ML estimates for real and hypothetical materials (not calculations)

Calculations on the ZnCN2(110) [I-42d]/AlSb(110) [F-43m] heterojunction with ML-r2SCAN+rVV10 with HSE06 band edges yield a hole barrier from ZnCN2 into AlSb of -2.34 eV.